Estimated by a model fitted to DFT

At the estimated r2SCAN+rVV10 level, AlInAs2(100) (P-4m2) [zincblende (110)] on top of InSb(110) (F-43m) shows an ideal work of separation (W_sep) of 0.6 J/m2. According to estimated r2SCAN+rVV10, Im-3m Li(100) on Cmcm HfGe2(010) has an ideal work of separation (W_sep) of 2.2 J/m2. According to estimated r2SCAN+rVV10, a Ni(001)/SiC(10−10) (4H structure) stack (remark: this method failed its lab check) has a separation work of 3.8 J/m2. At the estimated r2SCAN+rVV10 level, ZnS(110) (F-43m) on top of TiO2(101) (I41/amd) shows an ideal work of separation (W_sep) of 1 J/m2.